Machine-learning estimates, not calculations

Crystal	Functional	Remark	Work of separation W$_{sep}$ [J/m2]
cubic ZrC(100)/cubic AgBr(100)	estimated r2SCAN+rVV10	this method failed a lab check: work of separation	1
P4/mmm MnPd(101) on Pnma MoO3(100)	estimated r2SCAN+rVV10	this method failed a lab check: work of separation	1.8
hexagonal PdTe(10$\bar{1}$0)/cubic PbSe(100)	estimated r2SCAN+rVV10	this method failed a lab check: work of separation	0.4
P63/mmc AuSn(10-10) on I4/mcm KN3(112)	estimated r2SCAN+rVV10	this method failed a lab check: work of separation	0.4
I4/mcm KN3(112) on P4/nmm NdSF(001)	estimated r2SCAN+rVV10	-	0.4
Pa-3 MgTe2(100) on F-43m BeS(100)	estimated r2SCAN+rVV10	-	0.8
B2 TiRe(111)/rhombohedral KErS$_{2}$(10$\bar{1}$4)	estimated r2SCAN+rVV10	this method failed a lab check: work of separation	1.5
I4/m Ti4O5(100) on Fm-3m ScN(100)	estimated r2SCAN+rVV10	this method failed a lab check: work of separation	1.3
P6/mmm YB2(11-20) on I4/mcm V5Si3(110)	estimated r2SCAN+rVV10	-	3.5
α-V$_{2}$C(010)/orthorhombic BaBr$_{2}$(101)	estimated r2SCAN+rVV10	this method failed a lab check: work of separation	1.1
rhombohedral LaCuO$_{3}$(11$\bar{2}$0)/cubic RbCaF$_{3}$(110)	estimated r2SCAN+rVV10	this method failed a lab check: work of separation	0.9
cubic TaIr$_{3}$(100)/fcc Al(110)	estimated r2SCAN+rVV10	-	5.7